Surrogate-model predictions for possibly hypothetical materials

formula & space group & functional & cohesive energy [eV/atom] \\
\hline
CuRuO4 & Pnc2, #30 & ML-r2SCAN+rVV10 & 4.63 \\